{"formula": "amorphous Ge11Sb4Se59S26", "xc": "ML-r2SCAN+rVV10", "remark": "a learned potential made the glass", "dens. [g cm⁻³]": 3.76}
{"formula": "LiCrP2O7", "sg": "C2/c", "xc": "ML-PBEsol+U", "low-frequency dielectric constant": 7.6}
{"formula": "crystalline In3W gate electrode on a-HfSiO4, with 2 interfacial O atoms per nm²", "xc": "ML-DFT (r2SCAN)", "remark": "a learned potential made the glass", "work of separation W_sep without relaxation [J m⁻²]": 0.85}
{"formula": "ML HfS2 contacted by ZrSiSe", "xc": "ML-r2SCAN+rVV10 with HSE06 band edges", "remark": "this method failed a lab check", "n-SBH [eV]": 0.29}
{"formula": "Ti6NbRh5", "sg": "Immm", "xc": "ML-DFT (r2SCAN)", "E_form [eV/atom]": -0.71}
{"formula": "Li4Hf2Ta6RuRh3 (10-11) surface", "sg": "P-3m1", "xc": "ML-RPBE", "adsorption energy of atomic oxygen at the GGA-RPBE level [eV]": -2.59}
{"formula": "Ge–Sb–Te–S glass (25 at.% Ge, 19 at.% Sb, 50 at.% Te and 6 at.% S)", "xc": "an ML model of a learned potential", "dens. [g cm⁻³]": 5.57}
{"formula": "rhombohedral Sb (01-15) deposited on orthorhombic TaVO5 (100)", "xc": "ML-r2SCAN+rVV10", "remark": "this method failed a lab check", "ideal work of separation [J m⁻²]": 0.26}
{"formula": "DyLu2O4 (130) surface", "sg": "Cmcm", "xc": "ML-RPBE", "RPBE-calculated adsorption energy E_ads for OH [eV]": -2.42}
{"formula": "Ga–Ge–As–S glass (4 at.% Ga, 32 at.% Ge, 19 at.% As and 45 at.% S)", "xc": "ML-r2SCAN+rVV10", "remark": "a learned potential made the glass", "E-modulus [GPa]": 32.0}
{"formula": "YSiSb2", "sg": "Pm", "xc": "ML-DFT (r2SCAN)", "estimated energy band gap [eV]": 0.00}
{"formula": "Sc-W-O-N glass (cation ratio Sc:W = 56:44, N/(N+O) = 0.5)", "xc": "ML-r2SCAN+rVV10", "remark": "a learned potential made the glass", "dens. [g cm⁻³]": 5.97}
{"formula": "amorphous Mg50Al44La6 oxide", "xc": "ML-r2SCAN+rVV10", "remark": "a learned potential made the glass", "dens. [g cm⁻³]": 3.33}
{"formula": "zinc-blende ZnO", "case": "chlorine at the oxygen position (Cl_O), at the allowed chemical potentials that minimize its formation energy", "xc": "ML-r2SCAN with HSE06 band edges", "remark": "further charges may be stable", "defect formation enthalpy with the Fermi energy at midgap [eV]": -0.30}
{"formula": "Ag3SiO4", "sg": "I-42m", "xc": "ML-DFT (r2SCAN)", "modulus of rigidity (G) [GPa]": 18.4}
{"formula": "BeB12N2", "sg": "R-3m", "xc": "ML-hybrid DFT (HSE06)", "estimated energy band gap [eV]": 2.44}